BiB3S6 in P21/c was studied in ML-r²SCAN shifted to the HSE06 gap+SOC, where its Abbe value equals 6.6.
Within ML-DFT (r2SCAN), Hf8S5 in P-4m2 is found to have a solar absorptance of an opaque sample of 46.4 %.
Within ML-DFT (r2SCAN), Fe5In in Cmmm is found to have an interband part of Im ε(ω) at a photon energy of 1.5 eV of 19.1.
La2CrS3F2 in P-1 was studied in ML-DFT (r2SCAN), where its ratio of bulk modulus to shear modulus equals 2.17.